# Approximate values from a learned model for known or invented materials

Calculations on amorphous Al40Ta38Te22 oxide with ML-r2SCAN (remark: a learned potential made the glass) yield an estimated gap with tail states of 3.3 eV.